InAs/InGaAs (In fraction 0.4375), coherently strained to (110)-oriented AlSb by ML-HSE06 + spin-orbit coupling (remark: this method failed a lab check) → conduction band lineup (In0.4375Ga0.5625As measured from InAs) -0.10 eV
Sr2InNiAgSn6 (P4/nmm) by ML-r²SCAN → rigidity modulus 19.8 GPa
Br6 Na2 Sb1 Tl1 (R3) by ML-HSE → predicted VBM–CBM gap 3.20 eV
O10 Pt1 Sn4 (100) (P-42_1m) by ML-r2SCAN+rVV10 → VBM depth below vacuum 7.41 eV